These calculated values have been blurred a little, so none is exact.

For a nearest-neighbor C_B–C_N pair in cubic boron nitride, the pair binding energy for neutral pair from neutral constituents (energy cost of separating the pair) at the approximate HSE06 level of theory is about 6.86 eV.
For the Ge/Si(001) interface, the valence band lineup (Ge measured from Si) at the approximate r2SCAN level of theory is about 0.8 eV.
For the hole Schottky barrier for a HfNi₂Si₂ contact on SiGe(100) (remark: this method failed its lab check), the approximate r2SCAN with HSE06 band edges value is about 0.6 eV.
Modelling a nearest-neighbor S_O–Sn_Hf pair in monoclinic hafnium oxide (P2₁/c, no. 14) (remark: a level of S_O–Sn_Hf may be missing) with approximate PBE0, one finds that the transition level (4+/2+) above Ev is 2.10 eV.
This section concerns Au migration by the interstitial mechanism in In2O3 (Ia-3, bixbyite, charge +3), whose energy barrier for three-dimensional migration in approximate r2SCAN is about 1.37 eV.
The approximate r2SCAN (VASP, unrelaxed, cutoff ev: 500, datasets: semicore) value of the energy change on segregation from the bulk for the Ga_Si defect with 2 Ti and 3 Si in its coordination shell at site 5 in plane 1 of the Si/a-Ti₀.₅₀Si₀.₅₀ junction (wide sample 9) is about -1.0 eV.
The value we adopt for the approximate HSE06 migration barrier along [1 -1 0] of N migration by the vacancy mechanism in HfO2 (P21/c, monoclinic, on O's site, paired with a vacancy of O, charge +1) is about 2.91 eV.
The electron Schottky barrier obtained with approximate r2SCAN+rVV10 with HSE06 band edges for a MAX-phase V₂GaC(0001)/tetragonal RbAgO(101) Schottky contact (remark: this method failed a lab check: a barrier's change between two metals on one substrate) is about 1.0 eV.
For the Ir Σ19(331) GB + P (interstitial, site 1), the grain boundary segregation energy per defect expected from approximate r2SCAN (VASP, on a learned potential's structure, cutoff ev: 450, mesh ang: 32) is about -2.3 eV.
For the metastable acceptor level (0/-) below Ec of a nearest-neighbor P_C–Si_C pair in diamond (carbon), approximate HSE06 yields 0.34 eV.
The approximate dielectric-dependent hybrid+SOC prediction for the valence band lineup (K₀.₅Ag₀.₅Nb₀.₅Sb₀.₅O₃ measured from KNbO₃) of the interface of K₀.₅Ag₀.₅Nb₀.₅Sb₀.₅O₃ with KNbO₃, (001) orientation, at the in-plane lattice constant of KNbO₃ is -0.01 eV.
In the case of a hexagonal Sc₅Ge₃(10-10)/orthorhombic AlInN₂(100) [wurtzite (11-20)] Schottky contact (remark: this method failed a lab check: a barrier's change between two metals on one substrate), the electron Schottky barrier from approximate r2SCAN+rVV10 with HSE06 band edges is about 0.5 eV.
For In substituting for Ge or Si at the Si₀.₅Ge₀.₅/Si(111) heterointerface (1.95×10¹⁴ per cm²) (remark: the alloy is an ordered stand-in), the approximate r2SCAN E_seg (relative to bulk Si₀.₅Ge₀.₅) is about -0.06 eV.
Method: approximate r2SCAN; property: peak energy of the highest guest-atom jump; structure: F migration by the vacancy mechanism in Y2O3 (Ia-3, bixbyite, on O's site, paired with a vacancy of O, charge +1); value: about 1.45 eV.
